Estimates for ideal, clean interfaces

With surrogate r2SCAN+rVV10, we obtain for a L12 VRh3(111)/fcc Cu(111) stack a work of separation of 3.88 J m-2.

Calculations on a body-centered cubic W(111)/CsCl-type ErMg(100) stack with surrogate r2SCAN+rVV10 yield a work of separation of 3.66 J m-2.

Calculations on a FeB-type TiB(101)/CrB-type NiB(110) stack with surrogate r2SCAN+rVV10 yield a work of separation of 6.1 J m-2.

With surrogate r2SCAN+rVV10, we obtain for Pm-3m SrMg(111) on Pm-3m ErMg(111) a work of separation of 1.73 J m-2.

Calculations on Cmcm NiB(010) on P63/mmc Nb2GaC(0001) with surrogate r2SCAN+rVV10 yield a work of separation of 4.48 J m-2.

With surrogate r2SCAN+rVV10, we obtain for CoSi2(110) with a Rh(001) overlayer (remark: this method has passed no lab check, and failed one on pairs that react) a work of separation of 4.71 J m-2.

With surrogate r2SCAN+rVV10, we obtain for an α-NdB3O6(10-1)/orthorhombic SrHfO3(101) stack a work of separation of 1.52 J m-2.

Calculations on P4/mmm NbRu(111) on Pm-3m FeNi3(110) with surrogate r2SCAN+rVV10 yield a work of separation of 4.68 J m-2.

With surrogate r2SCAN+rVV10, we obtain for P-4m2 AlGaAs2(100) [zincblende (110)] on Fm-3m Rb2PtCl6(110) a work of separation of 0.44 J m-2.

Calculations on Im-3m Na(100) on I4/mmm Sr4As2O(001) with surrogate r2SCAN+rVV10 (remark: this method failed a lab check: work of separation) yield a work of separation of 0.42 J m-2.

With surrogate r2SCAN+rVV10, we obtain for a C49 ZrSi2(010)/hexagonal MgTe(10-10) stack (remark: this method failed a lab check: work of separation) a work of separation of 1.11 J m-2.

With surrogate r2SCAN+rVV10, we obtain for a hexagonal Mo2GaC(0001)/tetragonal BiOF(001) stack (remark: this method failed a lab check: work of separation) a work of separation of 1.27 J m-2.

Calculations on an orthorhombic ScGe(010)/3C-Ag(110) stack with surrogate r2SCAN+rVV10 yield a work of separation of 2.08 J m-2.

Calculations on a monoclinic Pt5Se4(001)/tetragonal CdSiAs2(110) stack with surrogate r2SCAN+rVV10 (remark: this method failed a lab check: work of separation) yield a work of separation of 0.87 J m-2.

With surrogate r2SCAN+rVV10, we obtain for a tetragonal Ti5Se4(100)/distorted antiperovskite Ca3AsN(100) stack (remark: this method failed a lab check: work of separation) a work of separation of 0.5 J m-2.

Calculations on a cubic Fe(100)/A15 W(110) stack with surrogate r2SCAN+rVV10 yield a work of separation of 5.13 J m-2.

With surrogate r2SCAN+rVV10, we obtain for I4/mmm Gd2BiO2(101) on I41/amd YSi2(001) a work of separation of 1.06 J m-2.

Calculations on a fcc Cu(111)/rhombohedral BaSnF6(11-20) stack with surrogate r2SCAN+rVV10 (remark: this method failed a lab check: work of separation) yield a work of separation of 0.35 J m-2.

Calculations on a face-centered cubic Pt(111)/rhombohedral RbTbS2(10-14) stack with surrogate r2SCAN+rVV10 (remark: this method failed a lab check: work of separation) yield a work of separation of 1.51 J m-2.

Calculations on a cubic AlP(110)/chalcopyrite CaGeN2(110) stack with surrogate r2SCAN+rVV10 yield a work of separation of 1.55 J m-2.

With surrogate r2SCAN+rVV10, we obtain for a cubic SnF3(111)/zircon-type NbBO4(100) stack a work of separation of 0.68 J m-2.

Calculations on a tetragonal Zr2Ni(110)/trigonal SrMg2Sb2(0001) stack with surrogate r2SCAN+rVV10 (remark: this method failed a lab check: work of separation) yield a work of separation of 1.94 J m-2.

With surrogate r2SCAN+rVV10, we obtain for a MgCu2-type ZrW2(110)/hexagonal Zn(10-10) stack a work of separation of 3.53 J m-2.

Calculations on a hexagonal Be(10-11)/rhombohedral NaInSe2(10-14) stack with surrogate r2SCAN+rVV10 (remark: this method failed a lab check: work of separation) yield a work of separation of 0.86 J m-2.